hexagonal TiZrSi (space group P-62m, No. 189) by ML-DFT-r2SCAN -> plasma frequency ω_p 2.60 eV